Output of a DFT surrogate for materials that may not exist (not simulated directly).

With ML-r²SCAN+rVV10 with HSE06 band edges, we obtain for an Al-on-Hg substitution in ordered Hg₀.₂₅Cd₀.₇₅Te (P-43m) (remark: further charges may be stable) an acceptor ionization energy (0/-) of 1.38 eV. Calculations on interstitial H in ZnTiO3 (R3c) with ML-HSE06 (remark: further charges may be stable) yield an acceptor ionization energy (0/-) of 4.29 eV. Calculations on a Gd-on-Ce substitution in CeAgSe₂ (P-3m1) with ML-r²SCAN with HSE06 band edges (remark: further charges may be stable; 4f levels left out) yield an acceptor ionization energy (0/-) of 1.47 eV. With ML-r²SCAN with HSE06 band edges, we obtain for a F vacancy in SnKCsF₆ (P312) (remark: further charges may be stable) an acceptor ionization energy (0/-) of 5.88 eV. With ML-HSE06, we obtain for a C-on-N substitution in ordered Hf₀.₇₅Ti₀.₂₅ThTa₂N₆ (P-1) (remark: further charges may be stable) an acceptor ionization energy (0/-) of 0.45 eV. With ML-DD-RSH-CAM, we obtain for C on Se's site in AgGa4P3Se2 (C2) (remark: further charges may be stable) an acceptor ionization energy (0/-) of 0.24 eV. Calculations on an I vacancy in AgInPa₂I₁₂ (C2/m) with ML-r²SCAN+rVV10 with HSE06 band edges (remark: further charges may be stable) yield an acceptor ionization energy (0/-) of 1.45 eV. With ML-r²SCAN with HSE06 band edges, we obtain for a Ge-on-S antisite defect in Mg₂GeS₄ (I-42m) (remark: further charges may be stable) an acceptor ionization energy (0/-) of 2.87 eV. With ML-HSE06, we obtain for a C-on-As substitution in Zn₂CaAs₂ (P-3m1) (remark: further charges may be stable) an acceptor ionization energy (0/-) of 0.00 eV. Calculations on a Ga-on-Ge substitution in krieselite (Al₂GeO₄F₂) with ML-r²SCAN with HSE06 band edges (remark: further charges may be stable) yield an acceptor ionization energy (0/-) of 2.16 eV. Calculations on a Li-on-Zn substitution in ZnCd₂Se₃ (Imm2) with ML-HSE06 (remark: further charges may be stable) yield an acceptor ionization energy (0/-) of 0.03 eV. Calculations on O on P's site in Mg2Si2AsP3 (C2) with ML-r²SCAN with HSE06 band edges (remark: further charges may be stable) yield an acceptor ionization energy (0/-) of 1.40 eV. Calculations on Nb vacancy in Sr2TlNbO6 (P21/c) with ML-r²SCAN with HSE06 band edges (remark: further charges may be stable) yield an acceptor ionization energy (0/-) of 1.72 eV. With ML-r²SCAN with HSE06 band edges, we obtain for a Sc-on-La substitution in lanthana (Ia-3) (remark: further charges may be stable) an acceptor ionization energy (0/-) of 4.84 eV. With ML-r²SCAN with HSE06 band edges, we obtain for K on Ra's site in RaLa2ZnO5 (I4/mcm) (remark: further charges may be stable) an acceptor ionization energy (0/-) of 0.51 eV. With ML-HSE06, we obtain for N on O's site in Mg6TiO8 (Fm-3m) (remark: further charges may be stable) an acceptor ionization energy (0/-) of 2.09 eV.